# Approximate values from a learned model

PdSn on top of AlAs(001) / ML-r2SCAN with HSE06 band edges (remark: this method failed a lab check) / n-type Schottky barrier height: 0.9 eV